Predictions of a model fitted to DFT (not first-principles results)

ML-DFT-r2SCAN run on Cu₂Ni₂Rh (C2/m) finished: unscreened Drude plasma energy = 4.86 eV